At the ML-HSE06 on a learned potential's paths level, v_In migration in Mg2InPN4 (Pc) (ion charge: 2, path: the easiest) shows a barrier height for migration of 1.4 eV.
At the ML-r²SCAN on a learned potential's paths level, diffusion of interstitial magnesium in MgGeN2 (magnesium germanium nitride) (Pna21) (ion charge: 2, path: the easiest) shows a barrier height for migration of 0.6 eV.
At the ML-r²SCAN on a learned potential's paths level, v_Sr migration in Sr3GaP3 (Pnma) (ion charge: 2, path: the easiest) shows a barrier height for migration of 0.8 eV.
According to ML-r²SCAN on a learned potential's paths, v_Te migration in Sr3GeTe (Pm-3m) (ion charge: -2, path: the easiest) has a barrier height for migration of 2.2 eV.
At the ML-r²SCAN on a learned potential's paths level, Cu migration by the vacancy mechanism in Cu7Ga (Fm-3m) (path: the easiest) shows a barrier height for migration of 0.7 eV.
At the ML-HSE06 on a learned potential's paths level, v_Zn migration in Zn3BeSe4 (I-42m) (ion charge: 2, path: the easiest) shows a barrier height for migration of 1.1 eV.
At the ML-r²SCAN on a learned potential's paths level, O migration by the vacancy mechanism in Ti4Sr2O (Fd-3m) (path: the easiest) shows a barrier height for migration of 2.4 eV.
According to ML-r²SCAN on a learned potential's paths, v_Pd migration in SrPdSi (P213) (path: the easiest) has a barrier height for migration of 1.6 eV.
According to ML-HSE06 on a learned potential's paths, Li migration by the interstitial mechanism in LiAl2VN4 (I23) (charge: 2, path: the easiest) has a barrier height for migration of 0.7 eV.
According to ML-r²SCAN+rVV10 on a learned potential's paths, diffusion of interstitial oxygen in Ba7Bi8O24 (I-4) (path: the easiest) has a barrier height for migration of 1.1 eV.
According to ML-r²SCAN on a learned potential's paths, Ni migration by the interstitial mechanism in Ni8PtSi7 (P-1) (path: the easiest) has a barrier height for migration of 1.0 eV.
At the ML-r²SCAN on a learned potential's paths level, v_Zn migration in ZnGeN2 (zinc germanium nitride) (Pna21) (ion charge: 2, path: the easiest) shows a barrier height for migration of 1.2 eV.
According to ML-r²SCAN on a learned potential's paths, v_O migration in Ti8SnBi7O28 (C2221) (path: the easiest) has a barrier height for migration of 0.8 eV.
At the ML-r²SCAN on a learned potential's paths level, S migration by the interstitial mechanism in In3Sn2S2 (R-3m) (path: the easiest) shows a barrier height for migration of 0.6 eV.
According to ML-r²SCAN+rVV10 on a learned potential's paths, v_S migration in PbHgS2 (C2/m) (path: the easiest) has a barrier height for migration of 0.8 eV.
At the ML-HSE06 on a learned potential's paths level, diffusion of interstitial copper in ordered CuIn0.5Al0.5S2 (I-4) (ion charge: 1, path: the easiest) shows a barrier height for migration of 0.1 eV.
At the ML-r²SCAN on a learned potential's paths level, diffusion of interstitial platinum in Pt4Ti3Ge (Pmmm) (path: the easiest) shows a barrier height for migration of 0.5 eV.
According to ML-r²SCAN on a learned potential's paths, v_Zn migration in alpha-zinc borate phosphate (ion charge: 2, path: the easiest) has a barrier height for migration of 0.7 eV.
At the ML-r²SCAN on a learned potential's paths level, C migration by the interstitial mechanism in HfC (Fm-3m) (path: the easiest) shows a barrier height for migration of 0.6 eV.
According to ML-r²SCAN on a learned potential's paths, Ga migration by the vacancy mechanism in GaO(OH) (Pnma) (charge: 1, path: the easiest) has a barrier height for migration of 1.5 eV.
According to ML-r²SCAN+rVV10 on a learned potential's paths, v_Se migration in ordered RuSe0.5S1.5 (P21) (ion charge: 2, path: the easiest) has a barrier height for migration of 2.1 eV.
At the ML-HSE06 on a learned potential's paths level, Fe migration by the interstitial mechanism in Mg7FeO8 (Fm-3m) (charge: 1, path: the easiest) shows a barrier height for migration of 1.4 eV.
According to ML-HSE06 on a learned potential's paths, diffusion of interstitial silver in Ag2HgSnSe2S2 (C2) (ion charge: 1, path: the easiest) has a barrier height for migration of 0.2 eV.
According to ML-r²SCAN on a learned potential's paths, diffusion of interstitial tin in CeTiSn2O6 (P4mm) (ion charge: 2, path: the easiest) has a barrier height for migration of 0.5 eV.
According to ML-HSE06 on a learned potential's paths, v_Sr migration in Sr3GeSe4 (Pmm2) (ion charge: 2, path: the easiest) has a barrier height for migration of 1.2 eV.
According to ML-HSE06 on a learned potential's paths, v_Ge migration in GeBi4Se7 (P-3m1) (ion charge: 2, path: the easiest) has a barrier height for migration of 1.5 eV.
At the ML-HSE06 on a learned potential's paths level, v_Se migration in MgSe (magnesium selenide) (F-43m) (ion charge: -2, path: the easiest) shows a barrier height for migration of 1.3 eV.
According to ML-r²SCAN+rVV10 on a learned potential's paths, v_Sn migration in Al4In3Ga4Sn3Pb2 (Pc) (ion charge: 2, path: the easiest) has a barrier height for migration of 0.9 eV.
At the ML-HSE06 on a learned potential's paths level, diffusion of interstitial calcium in Ca4SnBi4 (P212121) (ion charge: 2, path: the easiest) shows a barrier height for migration of 0.5 eV.
At the ML-r²SCAN on a learned potential's paths level, O migration by the vacancy mechanism in Gd4Zr3O12 (P-1) (charge: -2, path: the easiest) shows a barrier height for migration of 0.8 eV.
At the ML-r²SCAN+rVV10 on a learned potential's paths level, Pd migration by the vacancy mechanism in Sn3Pd2CO12 (P-1) (charge: 2, path: the easiest) shows a barrier height for migration of 2.9 eV.
According to ML-r²SCAN on a learned potential's paths, diffusion of interstitial germanium in YAlCuGe2 (P4mm) (path: the easiest) has a barrier height for migration of 0.4 eV.